ML-r2SCAN predicts that PtMg₂CaLi₃O₁₀ (Amm2, no. 38) has an E_f of -1.72 eV/atom.